Approximate values from a learned model for possibly hypothetical materials (not simulated directly)

compound; symmetry; method; result
Nb2RuBa2RbO9; P2/m, no. 10; ML-r2SCAN; magnetic moment 0.014 μB/atom
Co9Zn3Y3La4; P2/m, no. 10; ML-r2SCAN; R(633 nm) 56.9 %